Ag3Os/a-Al2O3 gate stack by ML-r2SCAN meta-GGA (remark: a learned potential made the glass; this method failed a lab check) => effective work function (EWF) 4.16 eV
intermetallic ErMgAu (space group P-62m), neutral magnesium vacancy (V_Mg), Mg-rich conditions by ML-r2SCAN meta-GGA => defect formation energy 1.50 eV
intermetallic MgGa (space group Cmme) by ML-r2SCAN meta-GGA => predicted Eg 0.00 eV
amorphous SiO2/HfO2 gate stack with 3.6×10¹⁴ cations/cm² in its 50% Al–50% Sm oxide dipole layer by ML-r2SCAN meta-GGA (remark: a learned potential made the glass; this method failed a lab check; the HfO2 is largely crystalline) => threshold-voltage change (ΔVTH) -0.253 V
amorphous 72.3SiO2-13La2O3-14.7CaO (mol%) by ML-r2SCAN+rVV10 (remark: a learned potential made the glass) => density ρ 3.55 g/cm^3
C22H16F6N4O8Se2U (space group P-1) by ML-r2SCAN+rVV10 => predicted Eg 2.15 eV
Pm-3m TaIr3(100) on P42/nmc ZrO2(001) by ML-r2SCAN+rVV10 (remark: this method failed a lab check) => interfacial work of separation 2.91 J/m^2
Mg3U8Bi4Rh9O36 (space group P4/mbm) by ML-HSE06 hybrid DFT => predicted Eg 0.93 eV